Estimated by a model fitted to DFT

P4/mmm TaRu(101) on I4/mmm Y2BiO2(101) / estimated r2SCAN+rVV10 / work of separation W_sep 2.26 J/m^2